According to ML-r2SCAN with hybrid band edges, amorphous Zr0.8Hf0.2O1.45N0.36 on Si (remark: a learned potential made the glass; this method failed a lab check) has an electron barrier of 0.8 eV. According to ML-r2SCAN with hybrid band edges, a SiGe channel with an a-Al₀.₉Hf₀.₁O₁.₅₅ dielectric (remark: a learned potential made the glass; this method failed a lab check) has an electron barrier of 2.1 eV. At the ML-r2SCAN with hybrid band edges level, an InAs channel with an a-TiSe₂ dielectric (remark: a learned potential made the glass; this method failed a lab check) shows an electron barrier of 1.9 eV. At the ML-r2SCAN with hybrid band edges level, a 1L-MoSe₂ channel with an a-GaO₁.₀₉N₀.₂₇ dielectric (remark: a learned potential made the glass; this method failed a lab check) shows an electron barrier of -0.3 eV. At the ML-r2SCAN with hybrid band edges level, a GaSb channel with an a-Si₀.₆Y₀.₄O₁.₁N₀.₄₇ dielectric (remark: a learned potential made the glass; this method failed a lab check) shows an electron barrier of 2.6 eV. At the ML-r2SCAN with hybrid band edges level, a GaSb channel with an a-B₀.₇Si₀.₃ON₀.₄₃ dielectric (remark: a learned potential made the glass; this method failed a lab check) shows an electron barrier of 3.9 eV. According to ML-r2SCAN with hybrid band edges, a 4H-SiC channel with an a-Er₀.₆Si₀.₄O₁.₇ dielectric (remark: a learned potential made the glass; this method failed a lab check; 4f levels left out) has an electron barrier of 1.3 eV. At the ML-r2SCAN with hybrid band edges level, a SiGe channel with an a-Ti₀.₇N₀.₃O₂.₁₅ dielectric (remark: a learned potential made the glass; this method failed a lab check) shows an electron barrier of 0.5 eV. At the ML-r2SCAN with hybrid band edges level, amorphous Ga0.7B0.3O1.5 on GaAs (remark: a learned potential made the glass; this method failed a lab check) shows an electron barrier of 0.6 eV. According to ML-r2SCAN with hybrid band edges, a 4H-SiC channel with an a-ZrO₁.₂₂P₀.₅₂ dielectric (remark: a learned potential made the glass; this method failed a lab check) has an electron barrier of -0.2 eV. According to ML-r2SCAN with hybrid band edges, a GaN channel with an a-Pr₀.₇Ti₀.₃O₁.₄₁N₀.₁₆ dielectric (remark: a learned potential made the glass; this method failed a lab check; 4f levels left out) has an electron barrier of 1.4 eV. At the ML-r2SCAN with hybrid band edges level, amorphous Hf0.6Al0.4O1.8 on monolayer WS2 (remark: a learned potential made the glass; this method failed a lab check) shows an electron barrier of 2.0 eV. According to ML-r2SCAN with hybrid band edges, a GaN channel with an a-Sc₀.₇Al₀.₃O₁.₅ dielectric (remark: a learned potential made the glass; this method failed a lab check) has an electron barrier of 2.0 eV. According to ML-r2SCAN with hybrid band edges, a 4H-SiC channel with an a-Ge₀.₉Zr₀.₁O₂ dielectric (remark: a learned potential made the glass; this method failed a lab check) has an electron barrier of 0.2 eV. At the ML-r2SCAN with hybrid band edges, after melting in r2SCAN level, a Si channel with an a-BeHfO₃ dielectric (remark: this method failed a lab check) shows an electron barrier of 1.9 eV. At the ML-r2SCAN with hybrid band edges level, amorphous Si0.7Hf0.3O1.71N0.19 on InGaAs2 (remark: a learned potential made the glass; this method failed a lab check) shows an electron barrier of 3.9 eV. According to ML-r2SCAN with hybrid band edges, a 4H-SiC channel with an a-Nb₀.₅Y₀.₅O₁.₇₁N₀.₁₉ dielectric (remark: a learned potential made the glass; this method failed a lab check) has an electron barrier of -0.5 eV. At the ML-r2SCAN with hybrid band edges level, amorphous Y0.9Si0.1O1.55 on SiGe3 (remark: a learned potential made the glass; this method failed a lab check) shows an electron barrier of 2.4 eV. At the ML-r2SCAN with hybrid band edges level, amorphous Si3Ga4 on monolayer MoSe2 (remark: a learned potential made the glass; this method failed a lab check) shows an electron barrier of 0.7 eV. At the ML-r2SCAN with hybrid band edges level, a 1L-MoS₂ channel with an a-Hf₀.₇Cr₀.₃O₁.₈₅ dielectric (remark: a learned potential made the glass; this method failed a lab check) shows an electron barrier of 1.5 eV. According to ML-r2SCAN with hybrid band edges, an InAlAs₂ channel with an a-Y₀.₈Zr₀.₂O₁.₆ dielectric (remark: a learned potential made the glass; this method failed a lab check) has an electron barrier of 1.7 eV. According to ML-r2SCAN with hybrid band edges, a 4H-SiC channel with an a-P₀.₅Y₀.₅O₁.₂₂N₀.₅₂ dielectric (remark: a learned potential made the glass; this method failed a lab check) has an electron barrier of 1.9 eV. According to ML-r2SCAN with hybrid band edges, a GaN channel with an a-Zr₀.₈Ba₀.₂O₁.₈ dielectric (remark: a learned potential made the glass; this method failed a lab check) has an electron barrier of 1.7 eV. According to ML-r2SCAN with hybrid band edges, amorphous Y0.8Al0.2O1.5 on SiGe (remark: a learned potential made the glass; this method failed a lab check) has an electron barrier of 2.1 eV.